Formula & Space group & System & Method & Remark & Result \\
\hline
Fm-3m LaMg3(100) on R-3c Ga2O3(0001) & - & - & ML-r2SCAN+rVV10 & this method failed a lab check & work of separation 2.63 J/m² \\
K2WF6 & C2/m & at 300 K & ML-r2SCAN+U & - & monoisotopic lattice thermal conductivity 0.91 W m-1 K-1 \\
ML WSSe (S side down)/ZrC(100) & - & - & ML-r2SCAN+rVV10 & - & unrelaxed interfacial cleavage energy 0.54 J/m² \\
MnNaTl$_2$F$_6$ & I4/mmm & at a temperature of 300 K & ML-r2SCAN+U & - & monoisotopic lattice thermal conductivity 0.87 W m-1 K-1 \\
LiK$_3$P$_2$O$_7$ & C222$_1$ & - & ML-DFT-r2SCAN & - & high-frequency dielectric constant 2.32 \\
Rh$_5$Sc$_2$SeB$_2$(311) slab & P4/mbm & - & ML-DFT-r2SCAN & - & work function Φ 4.23 eV \\
Sr2Ca6Si3Ge9O32 & Pnma & at 300 K & ML-r2SCAN+rVV10 & - & monoisotopic lattice thermal conductivity 2.76 W m-1 K-1 \\
potassium zinc fluoride (KZnF$_3$) & P6$_3$/mmc & - & ML-DFT-r2SCAN & - & valence-band hole effective mass 3.12 m_e \\
Ir$_4$Zr$_3$Si$_4$ & I$\bar{4}$3m & pair of Ir_Si and Si_Ir antisite defects, charge: 0 & ML-DFT-r2SCAN & - & energy cost of swapping two nearby atoms 2.59 eV \\
melt-quenched amorphous Te$_{0.77}$Ta$_{0.15}$Ag$_{0.08}$ & - & - & ML-r2SCAN+rVV10 & a learned potential made the glass & modulus of elasticity in tension 26.6 GPa \\
RuMg$_3$O$_5$ & Pmn2$_1$ & - & ML-r2SCAN, quasi-harmonic to first order & - & direction-averaged linear expansion coefficient α$_L$(300 K) computed with the r2SCAN functional 8.3 ×10⁻⁶ K⁻¹ \\
In$_{0.1875}$Al$_{0.3125}$Ga$_{0.5}$N/AlN heterojunction, (0001) orientation, at the in-plane lattice constant of GaN & - & - & ML-HSE06 + spin-orbit coupling & this method failed a lab check & CBM of AlN relative to In$_{0.1875}$Al$_{0.3125}$Ga$_{0.5}$N 1.54 eV \\
RhLa$_3$P$_4$ & Immm & neutral vacancy on the La sublattice, La-rich limit & ML-DFT-r2SCAN & - & energy of formation 5.59 eV \\
GaInMgF$_6$ & P312 & - & ML-DFT-HSE06 & - & predicted bandgap 4.93 eV \\
Sr2MgReO6 & C2/m & - & ML-DFT-r2SCAN & - & predicted bandgap 0.00 eV \\
CoBaF$_4$ & I4/mcm & - & ML-r2SCAN+U & - & valence-band hole effective mass 26.5 m_e \\
Ta7MoN8 & P-6m2 & - & ML-DFT-r2SCAN & - & predicted bandgap 0.00 eV \\
CSe3 & Pm & - & ML-r2SCAN+rVV10 & - & shear modulus μ 8.7 GPa \\
Cu(001) on Li2CO3(001) (zabuyelite structure) & - & - & ML-r2SCAN+rVV10 with HSE06 band edges & - & Schottky barrier Φ$_n$ 3.72 eV \\
Y$_8$As$_3$NSe$_4$ & R$\bar{3}$m & - & ML-DFT-r2SCAN & - & bulk modulus B$_0$ 86 GPa \\
Ca$_2$Rb$_2$Si$_3$O$_9$ & Pc & - & ML-DFT (LDA) & - & high-frequency dielectric constant 2.64 \\
Y4Pd3Ge & Pmm2 & (010) surface & ML-DFT-r2SCAN & - & work function Φ 3.26 eV \\
(Ga,In)O$_x$-inserted amorphous SiO$_2$/HfO$_2$ (inserted cations: 75% Ga, 25% In) & - & - & ML-DFT-r2SCAN & a learned potential made the glass; this method failed a lab check; the HfO2 is largely crystalline & gate threshold voltage shift 0.047 V \\
melt-quenched amorphous hafnium lanthanum yttrium oxynitride (Hf$_{0.76}$La$_{0.19}$Y$_{0.05}$O$_{0.882}$N$_{0.665}$) & - & - & ML-r2SCAN+rVV10 & a learned potential made the glass & dens. 8.89 g/cm^3 \\